crystal	method	remark	energy of formation [eV/atom]
Ta–Sn–Se glass (21 at.% Ta, 19 at.% Sn and 60 at.% Se)	ML-r²SCAN+rVV10	a learned potential made the glass	-0.62